Neural-network predictions for possibly hypothetical materials

With ML-PBEsol, we obtain for Pm$_8$Al$_9$Hg$_2$Se$_{18}$ (space group P1, #1) a shear modulus of elasticity of 29 GPa.
Calculations on Pt$_5$BeCu$_2$(321) (space group I4/mcm, #140) with ML-r2SCAN yield a vacuum work function of 5.2 eV.
Calculations on Fe$_5$RuGa$_6$(001) (space group P2/m, #10) with ML-r2SCAN yield a vacuum work function of 4.5 eV.
With ML-r2SCAN, we obtain for Zr6Ni3GeN2 (space group C2) an estimated E$_g$ of 0.0 eV.
Calculations on Ge$_{15}$As$_{47}$Se$_{38}$ glass with ML-r2SCAN (remark: a learned potential made the glass) yield a static k value of 12.
With ML-r2SCAN+rVV10, we obtain for amorphous La58Ta23Al19 oxide (remark: a learned potential made the glass) a ΔE$_f$ of -3.5 eV per atom.
With ML-r2SCAN+rVV10, we obtain for NaIr$_3$GaAl$_2$(113) (space group P4/nmm, #129) a surface formation energy of 1.4 J/m².
With ML-r2SCAN, we obtain for ThMgNiPd (space group F$\bar{4}$3m, #216) a shear modulus of elasticity of 24 GPa.
With ML-r2SCAN, we obtain for amorphous Fe66B30P4 (remark: a learned potential made the glass) a ΔE$_f$ of 0.0 eV per atom.
With ML-HSE06, we obtain for B$_{21}$O$_{24}$P$_5$ (space group P312, #149) an estimated E$_g$ of 4.4 eV.
Calculations on MnPd$_2$Zn$_3$ (space group P4/mmm, #123) with ML-r2SCAN yield an E$_f$ of -0.4 eV per atom.
Calculations on YHf$_{15}$P$_6$C$_3$N$_6$ (space group P1, #1) with ML-HSE06 yield an estimated E$_g$ of 0.0 eV.
With ML-HSE06+SOC, we obtain for the GaAs$_{0.4375}$Sb$_{0.5625}$/In$_{0.4375}$Al$_{0.4375}$Ga$_{0.125}$As$_{0.8125}$Sb$_{0.1875}$ heterojunction on InAs(001) (remark: this method failed a lab check) an electron barrier from GaAs$_{0.4375}$Sb$_{0.5625}$ into In$_{0.4375}$Al$_{0.4375}$Ga$_{0.125}$As$_{0.8125}$Sb$_{0.1875}$ of 0.1 eV.
Calculations on a hexagonal Nb$_4$AlC$_3$(0001)/cubic SrTiO$_3$(100) junction with ML-r2SCAN+rVV10 (remark: this method failed a lab check) yield a W$_{sep}$ of 2.6 J/m².
Calculations on (Al$_2$O$_3$)$_{0.227}$(MgO)$_{0.356}$(ZrO$_2$)$_{0.307}$(SiO$_2$)$_{0.11}$ glass with ML-r2SCAN with HSE06's shift (remark: a learned potential made the glass; this method failed a lab check) yield an estimated Tauc gap energy E$_T$ of 5.6 eV.
Calculations on CuZn(110) on a ZnF$_2$(110) (rutile structure) substrate with ML-r2SCAN+rVV10 with HSE06 band edges yield an n-type barrier height of 1.3 eV.
Calculations on tetragonal Zr$_2$Ni(110) deposited on orthorhombic Sc$_2$S$_3$(001) with ML-r2SCAN+rVV10 with HSE06 band edges (remark: this method failed a lab check) yield an n-type barrier height of 0.2 eV.
With ML-HSE06, we obtain for Bi$_3$Zn$_2$Ta$_3$O$_{14}$ (space group P1, #1) an estimated E$_g$ of 4.0 eV.
With ML-r2SCAN with HSE06's shift, we obtain for amorphous Al45Zr40Ti15 oxide (remark: a learned potential made the glass; this method failed a lab check) an estimated Tauc gap energy E$_T$ of 4.4 eV.
Calculations on Nd$_3$SbTe$_3$ (space group Cm, #8) with ML-r2SCAN and r2SCAN+rVV10 yield a static ε$_r$ of 22.
With ML-HSE06, we obtain for a missing sulfur atom (VS) in copper zinc silicon sulfide (Cu$_2$ZnSiS$_4$) (space group P$\bar{4}$2$_1$m, #113) (remark: further charges may be stable) a (+1/0) donor level above the valence band of 0.4 eV.
With ML-r2SCAN, we obtain for Ca$_3$Al$_3$Zn$_{22}$Co$_2$ (space group P$\bar{3}$m1, #164) a plasma energy ħω_p of 3.3 eV.
Calculations on Sn(NH$_2$)$_2$F$_2$ (space group C2/m, #12) with ML-r2SCAN+rVV10 yield a conduction-band effective mass of 0.5 m_e.
With ML-r2SCAN, we obtain for NaGaO2 (space group R-3m) (at 300 K) a lattice thermal conductivity κ$_{pure}$ of isotopically pure material of 13 W/(m K).
With an ML model of a learned potential, we obtain for Si$_{0.51}$Al$_{0.43}$Sc$_{0.06}$O$_{1.233}$N$_{0.348}$ glass a mass density (ρ) of 2.7 g cm⁻³.
Calculations on Sr$_4$AgAuO$_6$ (space group Cmcm, #63) (300 K) with ML-r2SCAN yield a lattice thermal conductivity κ$_{pure}$ of isotopically pure material of 4 W/(m K).
With ML-r2SCAN, we obtain for NiGeS (space group Pca2$_1$, #29) (300 K) a lattice thermal conductivity κ$_{pure}$ of isotopically pure material of 18 W/(m K).
Calculations on Ge$_9$As$_{41}$Se$_{50}$ glass with ML-r2SCAN+D3 (remark: a learned potential made the glass) yield an estimated gap without tail states of 1.6 eV.
Calculations on CuGa$_3$P$_2$S$_2$(001) (space group P$\bar{4}$m2, #115) with ML-r2SCAN+rVV10 yield a surface formation energy of 0.6 J/m².
Calculations on the Fe(100)/single-layer PtS$_2$ contact with ML-r2SCAN+rVV10 with HSE06 band edges (remark: this method failed a lab check) yield an n-type barrier height of 1.5 eV.
With ML-r2SCAN+rVV10, we obtain for LiTl$_2$SrBr$_5$ (space group Cmc2$_1$, #36) a conduction-band effective mass of 0.7 m_e.
Calculations on Pm-3m LaZn(110) on P213 RhSi(110) with ML-r2SCAN+rVV10 (remark: this method failed a lab check) yield a W$_{sep}$ of 2.9 J/m².